Properties predicted by machine learning (not simulated directly):

When Si (110) contacted by Ta$_2$Ni is calculated with ML-r²SCAN, the interface energy is 0.21 J/m².
When CoAuO$_2$ in P6$_3$/mmc is calculated with ML-HSE06, the estimated band gap is 1.54 eV.
When Y3SbTe2 in P-3m1 is calculated with ML-HSE06, the estimated band gap is 0.00 eV.
When Ag$_2$AsS$_3$F(001) in C2/c (from the bulk band edges) is calculated with ML-HSE06, the ionization potential is 6.65 eV.
We ran ML-r²SCAN+U on V$_{14}$Fe$_7$CoO$_{44}$ in C2/m and found that its shear modulus is 45.8 GPa.
We ran ML-r²SCAN on a neutral Te vacancy in Pt4TeSe3 in Cm (Te-rich) and found that its formation energy is 2.56 eV.
When Cu$_{11}$Al$_8$(100) in Pnma is calculated with an ML model of the study of adsorption in HSE06+D4 (starting from r²SCAN's structures), the adsorption energy of H by HSE06+D4 is -0.41 eV.
We ran ML-r²SCAN on BaF$_2$ in C2 and found that its electronic permittivity by r2SCAN is 2.31.
When NbTi$_7$ in P4/mmm is calculated with ML-r²SCAN, the formation energy is 0.08 eV per atom.
We ran ML-r²SCAN on AlSi$_2$C$_2$N in P6$_3$mc and found that its hole mass is 1.05 m_e.
We ran ML-r²SCAN+rVV10 with HSE06 band edges on monoclinic Mg$_3$P$_2$O$_8$ (011) covered by hexagonal Tl (0001) (remark: this method failed a lab check) and found that its electron barrier is 2.07 eV.
When CaSO$_3$ in P2$_1$/c is calculated with ML-HSE06, the electronic permittivity is 2.81.
We ran ML-r²SCAN with HSE06 band edges on ZnTe (001) contacted by ScPd$_3$ (remark: this method failed a lab check) and found that its electron barrier is 1.04 eV.
When SnP$_4$O$_{11}$ in Cmce is calculated with ML-r²SCAN, the static dielectric constant is 8.4.
When V$_{10}$Ga$_9$Fe$_8$Co$_3$ in P4/mmm is calculated with ML-r²SCAN, the formation energy is -0.21 eV per atom.
When monolayer Sb2Te3 on CuZn(110) is calculated with ML-r²SCAN+rVV10 with HSE06 band edges (remark: this method failed a lab check), the electron barrier is -0.29 eV.
We ran ML-r²SCAN+rVV10 on hexagonal LaCu$_2$ (10$\bar{1}$0)/trigonal SrMg$_2$N$_2$ (10$\bar{1}$1) (remark: this method failed a lab check) and found that its work of separation is 1.44 J/m².
We ran ML-r²SCAN on the Ba_La–La_Ba double antisite in Ba$_4$La$_2$Mg$_7$ZnO$_{15}$ in P2$_1$ (charge: 0) and found that its energy to exchange two nearby atoms is 0.75 eV.
When a film of trigonal Er$_2$O$_2$Se (0001) on hexagonal ZnO (11$\bar{2}$0), coincidence cell 3 is calculated with ML-r²SCAN+rVV10 with HSE06 band edges (remark: 4f levels left out), the valence offset (film less substrate) is 1.69 eV.
When MgZnGa$_4$O$_8$ in I$\bar{4}$ is calculated with ML-r²SCAN+rVV10, the shear modulus is 49 GPa.
We ran ML-r²SCAN on Nb$_2$In$_4$Mo$_4$H$_2$C$_3$ in P3m1 and found that its estimated band gap is 0.00 eV.
When the a-BeCaO$_2$/Ge interface is calculated with ML-r²SCAN with hybrid band edges (remark: a learned potential made the glass; this method failed a lab check), the electron barrier is 2.93 eV.
When a single palladium impurity atom in Co in P6$_3$/mmc is calculated with ML-r²SCAN+rVV10, the heat of solution from its element is 0.42 eV.
When Al$_3$RhBi$_4$ in Pm is calculated with ML-HSE06, the estimated band gap is 0.00 eV.